## Mo$_{4}$YN$_{5}$ (space group P2/c, No. 13)
ML-DFT (r2SCAN) results
B/G: 1.7

## Li$_{2}$O$_{2}$ (lithium peroxide) (space group P$\bar{6}$2m, No. 189), at T = 300 K
ML-DFT (r2SCAN) results
frequency ω at which the normalized cumulative κ$_{L}$ reaches 90%: 312 1/cm

## GaTiNb$_{14}$ (space group P4/mmm, No. 123)
ML-DFT (r2SCAN) results
max. plasma freq.: 5.5 eV

## Ce$_{3}$In$_{8}$SnH$_{6}$Pt$_{4}$ (space group R$\bar{3}$, No. 148)
ML-DFT (r2SCAN) results
spectral reflectance R(λ) at 550 nm: 50 %

## ZrCuCl$_{6}$ (space group C2/m, No. 12)
ML-r²SCAN+rVV10 results
saturation magnetic polarisation J$_{s}$: 0.02 T

## In6Pt2Ge (space group Immm)
ML-DFT (r2SCAN) results
interband part of Im ε(ω) at a photon energy of 1.5 eV: 24

## Sc3SiPu (space group Cmcm)
ML-DFT (r2SCAN) results
interband part of Im ε(ω) at a photon energy of 0.75 eV: 35

## Mg3Ga2 (space group Immm)
ML-DFT (r2SCAN) results
N(E$_{F}$) with SOC: 0.30 per eV per atom

## Co$_{2}$Ba$_{2}$ClF$_{7}$ (space group P2$_{1}$/m, No. 11)
ML-r²SCAN+U results
energy of the lowest non-ferromagnetic order relative to the ferromagnetic state: -32 meV per magnetic atom

## amorphous 30.1Al$_{2}$O$_{3}$–52.9BaO–16.9Ta$_{2}$O$_{5}$ (mol%)
ML-r²SCAN with HSE06's shift results
remark: a learned potential made the glass; this method failed a lab check
index of refraction at 633 nm: 1.79

## SnMgAg$_{2}$S$_{4}$ (space group I$\bar{4}$, No. 82), at T = 300 K
ML-DFT (r2SCAN) results
lattice contribution to the thermal conductivity: 0.7 W m⁻¹ K⁻¹

## Ag$_{2}$Cd$_{7}$Te$_{7}$S$_{3}$ (space group R32, No. 155)
ML-HSEsol results
estimated minimum vertical gap between the valence and conduction bands: 1.2 eV